Formula; Symmetry; Case; Functional; Remark; Result
NdV3B; Pm-3m, No. 221; -; ML-r2SCAN; -; elastic shear modulus 55 GPa
InRb3Al4I16; P2; -; ML-HSEsol; -; formation energy -0.98 eV per atom
ScPt2Sb; I4/mmm, No. 139; -; ML-HSE06; -; predicted band gap E_g 0.00 eV
C2H2AgI7O4; P212121; -; ML-r2SCAN+rVV10; -; hole eff. mass 2.35 m_0
Mg3ZrSi2B2N8; R3m, No. 160; -; ML-r2SCAN; -; elastic shear modulus 97 GPa
BeTiMoO6; P21/c, No. 14; -; ML-r2SCANh; without LO-TO splitting; highest optical phonon frequency at Γ 1026 cm-1
TbNbNiAg5P; Cmmm; -; ML-r2SCAN; without LO-TO splitting; highest optical phonon frequency at Γ 346 cm-1
Ca3Al2IrRhAu; Amm2, No. 38; -; ML-r2SCAN; -; incompressibility 73 GPa
SrCa2NiMo2O9; P4/n, No. 85; -; ML-r2SCAN+rVV10; -; formation energy -2.60 eV per atom
ordered Cs1.5Na0.5S; Ibam, No. 72; -; ML-HSE06+D3; -; static relative permittivity 8.5
Ag3NbTe2S2; Cmm2, No. 35; at 300 K; ML-r2SCAN+rVV10; -; phonon thermal conductivity of the isotopically pure crystal 2.13 W/mK
Th3Fe3Ge2O13; Pnma, No. 62; -; ML-r2SCAN+U; -; elastic shear modulus 59 GPa
NdScZnRuC; Cmmm, No. 65; -; ML-r2SCAN; -; direction-averaged coefficient of linear thermal expansion (CLTE) at 300 K 8.6 ppm/K
BaY2S4; Pnma, No. 62; -; ML-r2SCAN+rVV10; -; hole eff. mass 1.01 m_0
PbTiO3/SrZr0.75Sn0.25O3 on LaScO3(001); -; -; an ML model of a dielectric-dependent hybrid + SOC; this method failed a lab check; ΔE_v (PbTiO3 relative to SrZr0.75Sn0.25O3) 1.67 eV
(P2O5)0.57(Bi2O3)0.23(Ga2O3)0.2 glass; -; -; ML-r2SCAN+rVV10; a learned potential made the glass; Young's modulus of elasticity 52.3 GPa
β-Al1.5In0.25Ga0.25O3/β-Al0.75In0.5Ga0.75O3 on β-Al0.25In0.25Ga1.5O3(010); -; -; an ML model of a dielectric-dependent hybrid + SOC; this method failed a lab check; ΔE_v (β-Al1.5In0.25Ga0.25O3 relative to β-Al0.75In0.5Ga0.75O3) -0.21 eV
Ti(10-11)/AlAsO4(01-12) interface, coincidence cell 3; -; -; ML-r2SCAN+rVV10; this method failed a lab check; work of interfacial separation 4.55 J/m2
amorphous SiO2 covered by crystalline OsW; -; -; ML-r2SCAN; "a learned potential made the glass; this method failed a lab check"; effective workfunction Φ_eff 4.56 eV
glassy Ni42Cu26P32 (at.%); -; -; ML-r2SCAN; "a learned potential made the glass; the modulus is about 15% above a fully relaxed glass's"; Young's modulus of elasticity 107 GPa
NiGe(111) (MnP structure)/Fe(110) interface; -; -; ML-r2SCAN+rVV10; this method failed a lab check; work of separation (WoS) 3.51 J/m2
ScV4Ni2; R-3m; (10-11) surface; ML-r2SCAN; -; E_surf 2.24 J/m2
Si12Te61Se27 glass (at.%); -; -; an ML model of a learned potential; -; density ρ 4.85 g/cm³
SrHfO3–Ba0.5Pb0.5Hf0.75Ti0.25O3 heterointerface, coherently strained to (001)-oriented BaSnO3; -; -; an ML model of a dielectric-dependent hybrid + SOC; this method failed a lab check; ΔE_v (SrHfO3 relative to Ba0.5Pb0.5Hf0.75Ti0.25O3) -0.90 eV